Estimated by a model fitted to DFT

estimated r2SCAN+rVV10 gives Ag (111) [Fm-3m] covered by YSi₂ (001) [I4₁/amd] a work of separation (WoS) of 1.9 J m-2.